## Ti$_5$Si$_3$ in contact with AlN(10-10)
ML-r2SCAN with HSE06 band edges results
remark: this method failed a lab check
electron injection barrier: 2.40 eV

## Ti$_3$Ga in contact with Si(110)
ML-r2SCAN with HSE06 band edges results
remark: this method failed a lab check
electron injection barrier: 0.31 eV

## Ca5Sb3 on SiGe(110)
ML-r2SCAN with HSE06 band edges results
remark: this method failed a lab check
electron injection barrier: 0.67 eV

## HfGe$_2$ in contact with Si(111)
ML-r2SCAN with HSE06 band edges results
remark: this method failed a lab check
electron injection barrier: 0.43 eV

## NiBi2 on GaN(0001)
ML-r2SCAN with HSE06 band edges results
remark: this method failed a lab check
electron injection barrier: 0.65 eV

## Mo3Si on Ge(111)
ML-r2SCAN with HSE06 band edges results
remark: this method failed a lab check
electron injection barrier: 0.61 eV

## Ni$_2$Ge in contact with ZnO(000-1)
ML-r2SCAN with HSE06 band edges results
remark: this method failed a lab check
electron injection barrier: 0.05 eV

## NbS in contact with BP(001)
ML-r2SCAN with HSE06 band edges results
remark: this method failed a lab check
electron injection barrier: 0.99 eV

## Hf$_2$Cu in contact with N-terminated diamond(100)
ML-r2SCAN with HSE06 band edges results
remark: this method failed a lab check
electron injection barrier: 3.53 eV

## MnSi on BP(001)
ML-r2SCAN with HSE06 band edges results
remark: this method failed a lab check
electron injection barrier: 1.16 eV

## Er$_5$Si$_3$ in contact with InGaP$_2$(001)
ML-r2SCAN with HSE06 band edges results
remark: this method failed a lab check; 4f levels left out
electron injection barrier: 0.55 eV

## ZrZn$_2$ in contact with O-terminated diamond(100)
ML-r2SCAN with HSE06 band edges results
remark: this method failed a lab check
electron injection barrier: 3.24 eV

## CoPt$_3$ in contact with β-Ga$_2$O$_3$(-201)
ML-r2SCAN with HSE06 band edges results
remark: this method failed a lab check
electron injection barrier: 1.22 eV

## VPt$_2$ in contact with ZnS(001)
ML-r2SCAN with HSE06 band edges results
remark: this method failed a lab check
electron injection barrier: 1.28 eV

## TiNi2Ga on O-terminated diamond(001)
ML-r2SCAN with HSE06 band edges results
remark: this method failed a lab check
electron injection barrier: 3.03 eV

## BePd in contact with Ge(111)
ML-r2SCAN with HSE06 band edges results
remark: this method failed a lab check
electron injection barrier: 0.64 eV

## HfRh on GaN(000-1)
ML-r2SCAN with HSE06 band edges results
remark: this method failed a lab check
electron injection barrier: 0.75 eV

## Sc$_3$In in contact with GaN(000-1)
ML-r2SCAN with HSE06 band edges results
remark: this method failed a lab check
electron injection barrier: 0.16 eV

## ZrZn in contact with GaSb(110)
ML-r2SCAN with HSE06 band edges results
remark: this method failed a lab check
electron injection barrier: 0.28 eV

## Re in contact with β-Ga$_2$O$_3$(001)
ML-r2SCAN with HSE06 band edges results
remark: this method failed a lab check
electron injection barrier: 0.59 eV

## LaOs$_2$ in contact with ZnO(10-10)
ML-r2SCAN with HSE06 band edges results
remark: this method failed a lab check
electron injection barrier: -0.25 eV

## NiSi on c-BN(001)
ML-r2SCAN with HSE06 band edges results
remark: this method failed a lab check
electron injection barrier: 3.03 eV

## ScSn$_2$ in contact with InGaAs$_2$(110)
ML-r2SCAN with HSE06 band edges results
remark: this method failed a lab check
electron injection barrier: -0.26 eV

## Nb3Au2 on InGaP2(110)
ML-r2SCAN with HSE06 band edges results
remark: this method failed a lab check
electron injection barrier: 0.87 eV